Task: estimate the ML-HSE06 with spin–orbit coupling result for the AlGaSb (81.25% Al)/InAlSb (25% In) interface, strained to InP (001) (remark: this method failed a lab check).
Answer: conduction band offset E_c(In0.25Al0.75Sb) − E_c(Al0.8125Ga0.1875Sb) -0.07 eV

Task: estimate the ML-HSE06 with spin–orbit coupling result for the ZnMgS (43.75% Zn)/In0.0625Al0.375Ga0.5625As interface, strained to InAs (001) (remark: this method failed a lab check).
Answer: conduction band offset E_c(In0.0625Al0.375Ga0.5625As) − E_c(Zn0.4375Mg0.5625S) -0.36 eV

Task: estimate the ML-HSE06 with spin–orbit coupling result for the SiGe (6.25% Ge)/GeSn (3.125% Sn) interface, strained to Si0.75Ge0.25 (110) (remark: this method failed a lab check).
Answer: conduction band offset E_c(Ge0.96875Sn0.03125) − E_c(Si0.9375Ge0.0625) 0.19 eV

Task: estimate the ML-HSE06 with spin–orbit coupling result for the SiGe (56.25% Ge)/MgS interface, strained to Ge (110) (remark: this method failed a lab check).
Answer: conduction band offset E_c(MgS) − E_c(Si0.4375Ge0.5625) 0.54 eV

Q: What does ML-HSE06 with spin–orbit coupling give for In0.75Ga0.25As0.5625P0.4375/InP on In0.8125Al0.1875P(001) (remark: this method failed a lab check)?
A: The conduction band offset E_c(InP) − E_c(In0.75Ga0.25As0.5625P0.4375) is 0.20 eV.

Task: estimate the ML-HSE06 with spin–orbit coupling result for the SiGe (50% Ge)/Zn0.75Cd0.25S0.625Se0.375 interface, strained to Zn0.6875Cd0.3125Se (001) (remark: this method failed a lab check).
Answer: conduction band offset E_c(Zn0.75Cd0.25S0.625Se0.375) − E_c(Si0.5Ge0.5) 0.16 eV

Task: estimate the ML-HSE06 with spin–orbit coupling result for the AlAsP (12.5% P)/GaAsSb (31.25% Sb) interface, strained to In0.625Al0.375As (001) (remark: this method failed a lab check).
Answer: conduction band offset E_c(GaAs0.6875Sb0.3125) − E_c(AlAs0.875P0.125) -0.23 eV

Q: What does ML-HSE06 with spin–orbit coupling give for the ZnCdS (31.25% Zn)/GaAsSb (12.5% Sb) interface, strained to GaAs (001) (remark: this method failed a lab check)?
A: The conduction band offset E_c(GaAs0.875Sb0.125) − E_c(Zn0.3125Cd0.6875S) is 0.34 eV.

Task: estimate the ML-HSE06 with spin–orbit coupling result for the HgCdTe (68.75% Hg)/ZnS interface, strained to CdTe (001) (remark: this method failed a lab check).
Answer: conduction band offset E_c(ZnS) − E_c(Hg0.6875Cd0.3125Te) 0.45 eV

Task: estimate the ML-HSE06 with spin–orbit coupling result for the AlGaAs (37.5% Al)/AlGaP (81.25% Al) interface, strained to GaAs (110) (remark: this method failed a lab check).
Answer: conduction band offset E_c(Al0.8125Ga0.1875P) − E_c(Al0.375Ga0.625As) -0.41 eV

Task: estimate the ML-HSE06 with spin–orbit coupling result for the Al0.125Ga0.875As0.625P0.375/GaAsP (6.25% P) interface, strained to GaAs (110) (remark: this method failed a lab check).
Answer: conduction band offset E_c(GaAs0.9375P0.0625) − E_c(Al0.125Ga0.875As0.625P0.375) -0.19 eV

Q: What does ML-HSE06 with spin–orbit coupling give for the In0.25Al0.75As0.4375P0.5625/InGaP (31.25% In) interface, strained to InP (001) (remark: this method failed a lab check)?
A: The conduction band offset E_c(In0.3125Ga0.6875P) − E_c(In0.25Al0.75As0.4375P0.5625) is -0.04 eV.

Task: estimate the ML-HSE06 with spin–orbit coupling result for the AlP/In0.125Ga0.875As0.6875P0.3125 interface, strained to In0.344Ga0.656P (001) (remark: this method failed a lab check).
Answer: conduction band offset E_c(In0.125Ga0.875As0.6875P0.3125) − E_c(AlP) 0.42 eV

Task: estimate the ML-HSE06 with spin–orbit coupling result for In0.6875Al0.3125P/GaAs0.9375Sb0.0625 on GaAs(001) (remark: this method failed a lab check).
Answer: conduction band offset E_c(GaAs0.9375Sb0.0625) − E_c(In0.6875Al0.3125P) -0.33 eV

Task: estimate the ML-HSE06 with spin–orbit coupling result for In0.25Al0.75N/In0.3125Al0.4375Ga0.25N on Al0.1875Ga0.8125N(10−10) (remark: this method failed a lab check).
Answer: conduction band offset E_c(In0.3125Al0.4375Ga0.25N) − E_c(In0.25Al0.75N) -0.42 eV

Q: What does ML-HSE06 with spin–orbit coupling give for the In0.25Al0.5Ga0.25N/AlGaN (75% Al) interface, strained to Al0.0625Ga0.9375N (0001) (remark: this method failed a lab check)?
A: The conduction band offset E_c(Al0.75Ga0.25N) − E_c(In0.25Al0.5Ga0.25N) is 1.11 eV.